Estimates from a network trained on simulations for materials that may not exist

With ML-r²SCAN, we obtain for the (100) surface of GePt3 (space group Pbcm) a surface energy per unit area of 1.4 J/m^2.

With ML-r2SCAN+rVV10, we obtain for a trigonal MgI₂(0001)/monoclinic TaON(111̄) junction (remark: this method failed a lab check) a separation work of 0.3 J/m^2.

Calculations on amorphous Si84B16 oxynitride with 90% N with ML-r2SCAN+rVV10 (remark: a learned potential made the glass) yield an elastic modulus of 236 GPa.

Calculations on monoclinic Zr₃BiTe (space group P2₁/m) with ML-r²SCAN yield an E_f of -0.6 eV per atom.

Calculations on a pair of Sc_In and In_Sc antisite defects in rhombohedral InSc₄Sb₅ (space group R3m) (charge: 0) with ML-r2SCAN+rVV10 yield an antisite pair formation energy (nearby sites) of 1.2 eV.

With ML-r2SCAN with HSE06 band edges, we obtain for K on the Ba site (K(Ba)) in trigonal BaCu₂SnS₄ (space group P3₁21) (at the chemical potential limit most favorable to the defect) (remark: further charges may be stable) a midgap formation energy of 0.2 eV.

Calculations on amorphous Ta50Bi31Nb12Ti7 oxide with ML-r²SCAN (remark: a learned potential made the glass) yield a static k value of 24.

With ML-r2SCAN+rVV10 with HSE06 band edges, we obtain for the orthorhombic ZrPtGe(100)/monoclinic GaTe(201̄) interface (remark: this method failed a lab check) an electron injection barrier of 0.9 eV.